ML estimates for real and hypothetical materials (not simulated directly)

With ML-r²SCAN+rVV10, we obtain for amorphous Si94Al6 oxynitride with 75% N (remark: a learned potential made the glass) a density of 2.94 g/cm³.